Estimates from a network trained on simulations for materials that may not exist (not simulated directly).

When amorphous Si–Sr–Al–O (23.3 at.% Si, 11.3 at.% Sr, 3 at.% Al and 62.4 at.% O) is calculated with ML-r²SCAN+rVV10 (remark: a learned potential made the glass), the gravimetric density is 3.10 g/cm³. We ran ML-r²SCAN on PrTl (space group Pm-3m) and found that its electrical resistivity at 300 K is 42.3 μΩ·cm. When Ir solute in Mo at 700 K is calculated with ML-r²SCAN, the grain boundary segregation free energy is -1.26 eV. We ran ML-r²SCAN on Ca2LaZr2ReF (space group P1) and found that its unscreened plasma frequency is 1.93 eV. We ran ML-r²SCAN with HSE06's shift on amorphous Al–Y–Sc–O (27.2 at.% Al, 8.8 at.% Y, 4 at.% Sc and 60 at.% O) (remark: a learned potential made the glass; this method failed a lab check) and found that its estimated Tauc band gap is 5.88 eV. When amorphous Ga–Y–O–N (36.1 at.% Ga, 4.5 at.% Y, 56.4 at.% O and 3 at.% N) is calculated with an ML model of a learned potential, the specific mass is 4.41 g/cm³. When Sc2TaN (space group P4/mmm) is calculated with ML-r²SCAN, the estimated energy band gap is 0.00 eV. We ran ML-r²SCAN on CdTe5MoIr (space group R-3m) and found that its enthalpy of formation is -0.20 eV per atom. When monolayer MoSi2N4 on Ti2CCl2 is calculated with ML-r²SCAN+rVV10 with HSE06 band edges (remark: this method failed a lab check), the n-SBH is 1.36 eV. We ran ML-r²SCAN on the (100) Ta7Mo2Bi3 surface (space group P42/mmc) and found that its surface energy σ is 1.39 J m-2. We ran ML-r²SCAN on CoAl3 (space group P42/mnm) (remark: without LO-TO splitting) and found that its highest phonon wavenumber at q = 0 (without LO–TO splitting) is 464 cm-1. When Y3Ga5O12 (space group Ia-3d) is calculated with ML-r²SCAN, the total (electronic + ionic) dielectric constant is 12.4. We ran ML-r²SCAN on CuAuLaP glass (atomic ratio Cu:Au:La:P = 43:26:21:10) (remark: a learned potential made the glass; the modulus is about 15% above a fully relaxed glass's) and found that its E is 59 GPa. We ran ML-r²SCAN+rVV10 on LiSnN (space group P63mc) (at 300 K) and found that its isotopically pure lattice thermal conductivity is 19.9 W/m-K. We ran ML-r²SCAN+rVV10 on amorphous B–Nb–O (32.6 at.% B, 5.3 at.% Nb and 62.1 at.% O) (remark: a learned potential made the glass) and found that its gravimetric density is 2.41 g/cm³. When an oxygen self-interstitial (O(i)) in AgCrTeO6 (space group Cc) is calculated with ML-r²SCAN with HSE06 band edges (remark: further charges may be stable), the (0/-1) thermodynamic transition level above the valence band edge is 1.46 eV. When the LaAlxLu1−xO3 (x = 0.5)/SrZrxTi1−xO3 (x = 0.75) interface grown on SrTiO3(001) is calculated with an ML model of a dielectric-dependent hybrid+SOC (remark: this method failed a lab check), the electron barrier from LaAl0.5Lu0.5O3 into SrZr0.75Ti0.25O3 is -2.29 eV. When BeB2O4 (space group I4cm) (at 300 K) is calculated with ML-r²SCAN+U, the isotopically pure lattice thermal conductivity is 48 W/m-K. When the (0001) surface of Au2SSeF2 (space group R-3m) is calculated with ML-r²SCAN, the surface energy σ is 0.06 J m-2. We ran ML-HSE06+SOC on the CdSe1−xTex (x = 0.6875)/CdSe1−xTex (x = 0.3125) interface grown on Zn0.125Cd0.875Se(001) (remark: this method failed a lab check) and found that its hole barrier from CdSe0.3125Te0.6875 into CdSe0.6875Te0.3125 is 0.32 eV. When the (10-11) surface of Sr2Al2Ge2Te (space group R-3m) is calculated with ML-r²SCAN, the E_vac − EF is 3.33 eV. We ran ML-r²SCAN on ScIn2N3 (space group Cmc21) and found that its total (electronic + ionic) dielectric constant is 12.4. We ran ML-r²SCAN with HSE06 band edges on a fluorine dopant on an oxygen site (FO) in Y4O(SO3)S2 (space group Pm) (remark: further charges may be stable) and found that its (+1/0) thermodynamic transition level above the valence band edge is 2.92 eV. We ran an ML model of the study of adsorption in HSE06 (starting from r²SCAN's structures) on the (11-20) Ta3Cr8Al surface (space group P3m1) and found that its HSE06 adsorption energy of CO is -2.98 eV.